orthorhombic CsDyMgTe₃ in Cmcm by ML-r²SCAN+rVV10, quasi-harmonic to first order → average linear CTE at 300 K (r2SCAN) 19.9 ×10⁻⁶ K⁻¹
hexagonal Nb₂SiV₃ in P6₃/mmc by ML-r²SCAN, quasi-harmonic to first order → average linear CTE at 300 K (r2SCAN) 6.5 ×10⁻⁶ K⁻¹